Rough figures, taken from calculations and perturbed at random

| Crystal | Case | Method | Migration barrier (along [0 0 1]) [eV] |
|---|---|---|---|
| polar orthorhombic HfO2 | Ti_i^+4 | approximate r2SCAN | 2.48 |